{"compound": "(0 0 1)-oriented AgTe2 surface", "space_group": "C2/m, #12", "method": "ML-r2SCAN+D4", "work function [eV]": 4.87}
{"compound": "VCrPt6", "space_group": "P-6m2, #187", "method": "ML-DFT-r2SCAN", "formation energy [eV per atom]": -0.39}
{"compound": "silicon(110) covered by scandium trialuminide, with segregated B", "method": "ML-r2SCAN with HSE06 band edges", "remark": "this method failed a lab check", "electron barrier [eV]": 0.50}
{"compound": "Gd2PdO5", "space_group": "C2/m, #12", "method": "ML-DFT-PBEsol", "bulk modulus [GPa]": 141}
{"compound": "K4Nb2Ga2CoPO16", "space_group": "P21/c, #14", "method": "ML-r2SCAN+U", "formation energy [eV per atom]": -2.26}
{"compound": "1L bismuth telluride contacted by bismuth(01-12)", "method": "ML-r2SCAN+rVV10", "unrelaxed work of separation [J/m²]": 0.35}
{"compound": "Fr2TcCl6", "space_group": "Fm-3m, #225", "method": "ML-r2SCAN+rVV10", "hole mass [m_e]": 5.2}
{"compound": "Hf2OsTl", "space_group": "P4/mmm, #123", "method": "ML-DFT-r2SCAN", "predicted band gap [eV]": 0.00}
{"compound": "Ca2GaTaO6", "space_group": "P-4m2, #115", "method": "ML-r2SCANh", "electronic permittivity": 3.99}
{"compound": "In0.3125Ga0.6875As0.875P0.125/AlAs0.9375P0.0625 interface, strained to In0.875Al0.125P (001)", "method": "ML-HSE06 + SOC", "remark": "this method failed a lab check", "hole barrier from the first layer into the second [eV]": 0.46}
{"compound": "Zn0.25Mg0.75Se/In0.5Al0.5As0.9375Sb0.0625 interface, strained to InP (001)", "method": "ML-HSE06 + SOC", "remark": "this method failed a lab check", "electron barrier from the first layer into the second [eV]": -0.35}
{"compound": "Li4Ir", "space_group": "I4/m, #87", "method": "ML-DFT-r2SCAN", "resistivity at 300 K [μΩ cm]": 19.8}
{"compound": "Mg6Y2Sc4O15", "space_group": "C2, #5", "system": "N_O center, optimal growth conditions for forming the defect", "method": "ML-r2SCAN with HSE06 band edges", "remark": "further charges may be stable", "formation energy with Fermi level in mid gap [eV]": 1.50}
{"compound": "trigonal magnesium bromide (0001) grown on tetragonal calcium peroxide (001)", "method": "ML-r2SCAN+rVV10 with HSE06 band edges", "valence offset (film less substrate) [eV]": -1.52}
{"compound": "HgCdBe3Se5", "space_group": "Cc, #9", "method": "ML-DFT-r2SCAN", "electronic permittivity by r2SCAN": 6.66}
{"compound": "YMgAgAs2", "space_group": "P3m1, #156", "system": "Y and Ag on each other's sites, charge: 0", "method": "ML-r2SCAN+rVV10", "energy to exchange two nearby atoms [eV]": 2.75}
{"compound": "melt-quenched amorphous Ge0.22Sb0.17Se0.52S0.09", "method": "ML-r2SCAN+D3", "remark": "a learned potential made the glass", "predicted gap without tail states [eV]": 1.66}
{"compound": "a-SiO2/a-HfO2 heterostructure with a ternary oxide interlayer of 75 cation% Ta and 25 cation% La", "method": "ML-DFT-r2SCAN", "remark": "a learned potential made the glass; this method failed a lab check; the HfO2 is largely crystalline", "threshold shift [V]": -0.264}
{"compound": "manganese gallium sulfide (MnGa2S4)", "space_group": "I-4, #82", "method": "ML-DFT-r2SCAN", "electronic permittivity": 5.35}
{"compound": "BaSrV2O6", "space_group": "P63/mmc", "method": "ML-DFT-r2SCAN", "bulk modulus [GPa]": 145}
{"compound": "1L α-In2Se3 (tetrahedral indium down) contacted by tantalum diselenide", "method": "ML-r2SCAN+rVV10", "unrelaxed work of separation [J/m²]": 0.24}
{"compound": "Y4AuCSb", "space_group": "Cmcm, #63", "method": "ML-DFT-r2SCAN", "predicted band gap [eV]": 0.00}
{"compound": "melt-quenched amorphous Ge0.13Te0.87", "method": "ML-r2SCAN+D3", "remark": "a learned potential made the glass", "predicted gap without tail states [eV]": 0.90}
{"compound": "YTiO", "space_group": "P3m1, #156", "method": "ML-DFT-r2SCAN", "predicted band gap [eV]": 0.00}
{"compound": "melt-quenched amorphous Bi0.73Sc0.17La0.1O1.5", "method": "ML-r2SCAN with HSE06's shift", "remark": "a learned potential made the glass; this method failed a lab check", "predicted Tauc gap [eV]": 3.09}
{"compound": "CaCu2O2", "space_group": "I41/amd, #141", "method": "ML-HSE06 with spin-orbit coupling where it matters, averaged at 300 K, over all directions", "mean hole mass in HSE06 [mₑ]": 1.40}
{"compound": "KAu(SeO4)2", "space_group": "C2/c, #15", "method": "ML-r2SCAN+rVV10", "bulk modulus [GPa]": 28.4}
{"compound": "gallium nitride (10-10) covered by Sc3In", "method": "ML-DFT-r2SCAN", "interface energy [J/m²]": -2.65}
{"compound": "La3PtC", "space_group": "C2/m, #12", "method": "ML-DFT-r2SCAN", "predicted band gap [eV]": 0.00}
{"compound": "trigonal CaCd2P2(10-11) deposited on hexagonal molybdenum ditelluride (0001)", "method": "ML-r2SCAN+rVV10", "remark": "this method failed a lab check", "work of separation [J/m²]": 0.40}
{"compound": "Zn2SnSiP4", "space_group": "P1, #1", "method": "ML-DFT-HSE06", "predicted band gap [eV]": 1.92}
{"compound": "zinc oxide (0001) covered by VNi2", "method": "ML-r2SCAN with HSE06 band edges", "remark": "this method failed a lab check", "electron barrier [eV]": -0.75}